Neural-network predictions for known or invented materials (not calculations).

With ML-r²SCAN, we obtain for Ti6(CN2)C2N3 in P-3m1 a ΔH_f of -1.32 eV atom⁻¹.